Estimates from a network trained on simulations for possibly hypothetical materials (not calculations)

[ML-r²SCAN] monoclinic Ru6Si in P2_1/m: estimated E_gap = 0.00 eV